Estimates, from a fitted model

For each compound: ML-estimated band gap [electron-volts]; ML-estimated H_V [GPa]; ML-estimated formation enthalpy [eV per atom]; ML-estimated polycrystalline bulk modulus [gigapascals]
Ba2ZnP2 (space group Cmc21, no. 36): 1.32 3.10 -1.05 43.1
K2Sn(TlSe3)2: 1.58 0.91 -0.65 18.1
Tl2Hg2.07Zn0.93S4: 2.07 0.88 -0.40 31.4
Sb2S2.85O0.15 (space group Pccn, no. 56): 1.72 0.93 -0.32 26.1
CsSn0.1Ge0.9Br3: 2.36 0.74 -1.29 14.1
K0.5Rb0.5LuS2 (space group R-3m, no. 166): 3.94 2.28 -2.10 49.7
Cs4HgC6I2N3: 3.93 1.30 -0.30 14.6
Fe0.5Co0.5Cr2S4: 0.73 3.62 -0.76 87